Estimates from a network trained on simulations for materials that may not exist (not calculations)

compound & space group & case & functional & remark & result \\
\hline
SnVO3F & C2/c & F and O on each other's sites, charge: 0 & ML-r²SCAN+rVV10 & - & energy to exchange two nearby atoms 0.72 eV \\
triclinic K3TlGe2Sb6O14 & P-1, #2 & - & ML-HSE06 & - & estimated band gap 3.39 eV \\
trigonal Li3Al2Zn3GaF18 & P-31c, #163 & - & ML-r²SCAN & without LO-TO splitting & highest zone-center phonon frequency 679 cm⁻¹ \\
(001) tetragonal Ba2LaIrTa4O15 surface & P4/mbm, #127 & - & ML-r²SCAN & - & surface energy 1.31 J/m² \\
hexagonal Nd(0001)/cubic Na2Se(111) interface & - & - & ML-r²SCAN+rVV10 & this method failed a lab check & work of separation 0.55 J/m² \\
(101) tetragonal Li2CdSiTe4 surface & I-42m, #121 & from the bulk band edges & ML-HSE06 & - & ionization potential 5.54 eV \\
triclinic RaNa4CaAl2Sn9Pb2 & P-1, #2 & temperature: 300 & ML-r²SCAN & - & mean lattice thermal conductivity with one isotope of each element at 300 K by the Boltzmann equation in r2SCAN 0.49 W/(m K) \\
Cs2AlBr5 & Pnma & - & ML-HSE06 & - & electronic permittivity 2.84 \\
R-3m TlBiS2(0001) on P2/c InNbO4(010) & - & - & ML-r²SCAN+rVV10 & this method failed a lab check & work of separation 0.34 J/m² \\
Ni(111)/YSi(111) (CrB type) stack & - & - & ML-r²SCAN+rVV10 & this method failed a lab check & work of separation 3.32 J/m² \\
trigonal YbOBr & P-3m1, #164 & - & ML-HSE06 & - & estimated band gap 3.33 eV \\
film of crystalline Mo3HfC4 on a-HfO2, with 7 O/nm² at the interface & - & - & ML-r²SCAN & a learned potential made the glass & unrelaxed work of separation 2.89 J/m² \\
Cu2NiAsO6 & C2/c & - & ML-r²SCAN+U & - & formation energy -1.03 eV per atom \\
film of W3Pd on a-HfO2 & - & - & ML-r²SCAN & a learned potential made the glass; this method failed a lab check & effective work function 4.06 eV \\
Fe(110)–ZrNCl monolayer interface & - & - & ML-r²SCAN+rVV10 with HSE06 band edges & this method failed a lab check & electron barrier 0.07 eV \\
cubic Mo3Co3Pb & Fd-3m, #227 & neutral V_Pb, under lead-rich conditions & ML-r²SCAN & - & formation energy 1.04 eV \\
orthorhombic InNb3O8 & Cmcm, #63 & - & ML-r²SCAN & - & mean lattice thermal conductivity with one isotope of each element at 300 K by the Boltzmann equation in r2SCAN 1.80 W/(m K) \\
monoclinic In24Fe12Sb15As16P5 & P2, #3 & - & ML-HSE06 & - & estimated band gap 0.32 eV \\
hexagonal AlB2(10-12)/hexagonal SrP(10-10) & - & - & ML-r²SCAN+rVV10 with HSE06 band edges & this method failed a lab check & electron barrier 0.40 eV \\
In0.625Ga0.375Sb/In0.5Al0.1875Ga0.3125As0.5625P0.4375 on InAs(001) & - & - & ML-HSE06 + SOC & this method failed a lab check & electron barrier from the first layer into the second -0.30 eV \\
Ti2CCl2–WSSe monolayer (S side down) interface & - & - & ML-r²SCAN+rVV10 & - & unrelaxed work of separation 0.29 J/m² \\
Be2CON2 & P63mc & - & ML-r²SCAN+rVV10 & - & hole mass 1.16 m_e \\
ScBeAsS & P42/m & - & ML-HSE06 & - & estimated band gap 0.99 eV \\
monoclinic C2AlVO6 & P21/m, #11 & carriers: electrons & ML-HSE06 with spin-orbit coupling where it matters, over all directions & - & mean electron effective mass 6.0 electron masses \\
monoclinic CrN2Se2 & P2/c, #13 & N_Se, in the growth limit that most favours this defect & ML-r²SCAN with HSE06 band edges & further charges may be stable & formation energy with Fermi level in mid gap 2.39 eV \\
(010) orthorhombic PbPtIn surface & Pnma, #62 & - & an ML model of the study of adsorption in HSE06+D4 (starting from r²SCAN's structures) & - & adsorption energy of S by HSE06+D4 -0.70 eV \\
orthorhombic LiCaAs2P & Fdd2, #43 & - & ML-r²SCAN & - & mean electron effective mass 0.33 electron masses \\
monoclinic ScHf3C4 & P21/m, #11 & - & ML-r²SCAN & - & estimated band gap 0.00 eV \\
tetragonal PbClF(001)/NaCl-type LuN(100) heterointerface & - & - & ML-r²SCAN+rVV10 with HSE06 band edges & - & valence offset (film less substrate) -3.86 eV \\
film of MgSc on a-HfO2, with 4.5 O/nm² at the interface & - & - & ML-r²SCAN & a learned potential made the glass & unrelaxed work of separation 3.48 J/m² \\
Pt & - & isolated Nb solute atom & ML-r²SCAN & - & heat of solution from its element -3.55 eV \\
Tb2PdMg10 & I4/mmm & - & ML-r²SCAN & 4f levels left out & estimated band gap 0.00 eV \\